Output of a DFT surrogate for known or invented materials

Crystal; Space group; Method; Result
KNaIn2Br8; I-4m2; ML-r2SCAN+rVV10; elastic constant (C11) 19 GPa
Rb3NaPu2Se6; C2/m; ML-r2SCAN+rVV10; estimated least direct gap with spin-orbit coupling 0.5 eV